Properties predicted by machine learning for real and hypothetical materials

ML-r2SCAN run on orthorhombic LaCe₇HfMg₁₄Al (#64) finished: plasma frequency = 1.63 eV
ML-r2SCAN run on largely disordered TaNb in contact with ZrO₂, interfacial oxygen 4.5 nm⁻² (remark: a learned potential made the glass) finished: unrelaxed work of separation = 3.40 J/m²
ML-r2SCAN run on glassy La₀.₃₈Hf₀.₃₅Al₀.₂₂Zr₀.₀₅O₁.₇ (remark: a learned potential made the glass) finished: static dielectric constant = 19.6
ML-r2SCAN run on orthorhombic Zn₂CuSn₆ (#65) finished: bulk modulus = 58 GPa
ML-r2SCAN run on orthorhombic K₃La(BO₃)₂ (#58), neutral vacant B site, μ_B at the B-rich limit finished: formation energy = 8.81 eV
ML-HSE06 run on monoclinic BaMg₃TiN₄ (#8), C replacing N (remark: further charges may be stable) finished: transition level above valence band (+1/0) = 0.49 eV
ML-r2SCAN and r2SCAN+rVV10 run on tetragonal Fr₇CsAg₈S₈ (#139) finished: electronic permittivity = 4.44
ML-r2SCAN, quasi-harmonic to first order run on orthorhombic NaSbO₃ (#63) finished: mean linear thermal expansion at 300 K by r2SCAN = 13.9 10⁻⁶/K
ML-DD-RSH-CAM with spin-orbit coupling run on monoclinic Ca₆Al₃GaO₁₂ (#5) finished: estimated band gap = 7.28 eV
ML-r2SCAN run on trigonal Pt₄ZnB₂ (101̄1) surface (#164) finished: surface energy = 1.38 J/m2
ML-PBEsol run on HfNiGe (Pnma) finished: bulk modulus = 176 GPa
ML-r2SCAN with HSE06's shift run on amorphous Sb51Te38As11 (remark: a learned potential made the glass; this method failed a lab check) finished: estimated Tauc gap = 0.42 eV